Crystal; Symmetry; Method; Lowest plasma frequency [eV]
Pr₅Fe₅C₆N₄; Pnma, No. 62; ML-r²SCAN; 0.7